Estimates, from a fitted model

Columns: ML-estimated band gap [eV]; ML-estimated formation enthalpy [eV/at.]; ML-estimated temperature of fusion [kelvin]; ML-estimated Young's modulus [GPa]; ML-estimated bulk modulus [gigapascals]
SrAlScO3F2: 5.98 -3.82 1771 150 110
BiO₈Te₂V (space group P2₁/c, monoclinic): 2.37 -1.52 992 80 54
K₈SnSe₆: 2.25 -1.25 1054 22 18
La₀.₉Ce₀.₁P₃O₉: 7.69 -2.87 1218 77 66
Yb₀.₉Eu₀.₁InO₃: 3.73 -2.86 2210 180 170
La₂S₂Te: 2.42 -2.31 1855 68 56
HoFe0.94Cr0.06O3: 2.07 -2.88 2051 220 190
TaCu₀.₂₅Tl₀.₇₅S₃: 0.82 -0.88 1187 50 40